ML estimates (not first-principles results)

ML-r²SCAN run on KTi₂NbN₄ (P2₁/m) finished: predicted electronic band gap = 0.0 eV
ML-r²SCAN run on Cu₂AuIr₉ (P4/mmm) finished: Drude plasma energy ħΩ_p = 5.2 eV